orthorhombic Ca₂MgAs₂ (Cmc2₁, #36), point defect Li_Mg, growth conditions most conducive to defect formation | ML-r²SCAN+rVV10 with HSE06 band edges (remark: further charges may be stable) | defect formation energy with E_F halfway between the VBM and CBM: 0.09 eV
Ca2MgWO6 (P21/c), interstitial H | an ML model of the study of a defect (r²SCAN, against HSE06's band edges) (remark: further charges may be stable) | mid-gap defect formation energy in the most favourable chemical-potential limit: 0.26 eV
bilayer TaTe₄Cl | ML-r²SCAN+rVV10 (remark: this method failed a lab check) | interfacial work of separation: 0.308 J m⁻²
Ba2Zr3RuF20 (P1) | ML-DFT-r2SCAN | ΔE_f: -3.66 eV/atom
orthorhombic Sm₂GeB₂O₈ (Pbcn, #60), neutral point defect V_O, in the oxygen-rich limit | ML-DFT-r2SCAN | defect formation enthalpy ΔH_f: 4.05 eV
amorphous Si57Zn29La14 oxynitride with 22% N | ML-r²SCAN with HSE06's shift (remark: a learned potential made the glass; this method failed a lab check) | predicted band gap energy by the Tauc method: 4.76 eV
amorphous As₀.₄₇S₀.₃₆Te₀.₁₂Ge₀.₀₅ | ML-r²SCAN+D3 (remark: a learned potential made the glass) | formation energy per atom (ΔE_f): -0.01 eV/atom
a-SiO₂/a-HfO₂ heterostructure with a ternary oxide interlayer of 50 cation% Po and 50 cation% Ta | ML-DFT-r2SCAN (remark: a learned potential made the glass; this method failed a lab check; the HfO2 is largely crystalline) | gate threshold voltage shift: -0.803 V
Gd6Ta3Bi3P (P42/mmc), (100) surface | ML-DFT-r2SCAN | surface energy: 1.08 J m⁻²
amorphous Zr₀.₃₉Ga₀.₃₄Nb₀.₂₇O₁.₉₆ | ML-r²SCAN+rVV10 (remark: a learned potential made the glass) | formation energy per atom (E_form): -2.92 eV/atom
SrNb2Se6 (C2/m), (10-1) surface, from the bulk band edges | ML-DFT-r2SCAN | IP: 5.42 eV
triclinic KTm₂Ti₂H₁₁ (P1, #1) | ML-r²SCAN+U (remark: 4f levels left out) | predicted bandgap energy: 0.42 eV
amorphous Si₀.₅₉Sr₀.₄₁O₁.₅₉ | an ML model of a learned potential | mass density ρ_m: 3.30 g/cc
monoclinic Mn₃LaCr₂Ti₂O₁₂ (Pm, #6) | ML-DFT-HSE06 | predicted bandgap energy: 2.27 eV
rhombohedral ordered BaTe₀.₅Se₀.₅ (R3̄m, #166), (101̄4) slab | ML-RPBE | RPBE ΔE_ads(*N): 2.10 eV
monoclinic Fe₈Ti₃O₁₈ (C2/m, #12) | ML-DFT-r2SCAN | m_h: 4.1 m0